Formula, Space group, Functional, Speed of longitudinal sound waves [km/s]
Al2NiPu, Cmcm, ML-r²SCAN, 4.6
RuNbB2, Amm2, ML-r²SCAN, 7.6
Zn4Pd3Ir, P4/mmm, ML-r²SCAN, 4.6
Ge2ZnMnO4, I-42m, ML-r²SCAN+U, 4.6
AsPTe, P2/c, ML-r²SCAN, 2.9
In2MoSc6, P-62m, ML-r²SCAN, 5.0
PtCuSO6, C2/c, ML-r²SCAN, 5.3
AlAgTeS, I2_12_12_1, ML-r²SCAN, 4.1
C28H28IrN14, P-1, ML-r²SCAN+rVV10, 3.2
Ba5P3O12F, P6_3/m, ML-r²SCAN, 4.9
Ga5In6Mn2As3IN4, P4/mmm, ML-r²SCAN+rVV10, 4.4
Ni4Zn3Al3Sc3, P-6, ML-r²SCAN, 5.7
NiZnLa2S5, Pnma, ML-r²SCAN+rVV10, 4.9
W12H12N4O4Zn, P-1, ML-r²SCAN+rVV10, 4.5
SnMnTe4, Pmm2, ML-r²SCAN+rVV10, 2.8
Sn2AlZnAs4, Fmm2, ML-r²SCAN, 4.1
AuCuFeSc4Ho4, P2/m, ML-r²SCAN, 3.6
Bi5NdPrBa8Te3, Pmmm, ML-r²SCAN+rVV10, 3.0
La4RhSn2, P21/m, ML-r²SCAN, 3.3
LiFe2Si, Fm-3m, ML-r²SCAN, 6.2
RuTa2, Cmcm, ML-r²SCAN, 5.0
ordered Si0.5Ge0.5SO, P2_1/c, ML-r²SCAN, 3.7
SnPbAgSbTe4, Pmmm, ML-r²SCAN, 3.3
Pt8Si, I4/mmm, ML-r²SCAN, 4.1
Sr2CaPt, Pnma, ML-r²SCAN, 3.0
AuIr2As3, P-4m2, ML-r²SCAN, 4.2
Ca2CuB3, Pnnm, ML-r²SCAN, 6.8
LaAgAl2, R-3m, ML-r²SCAN, 4.7
MoAlBa2O6, I4/mmm, ML-r²SCAN+U, 6.8
Zr2HfB3, Immm, ML-r²SCAN, 6.9
WLuO4Cl, P-1, ML-r²SCAN, 4.1
Lu3VO8H3, P2_1/m, ML-r²SCAN+U, 5.4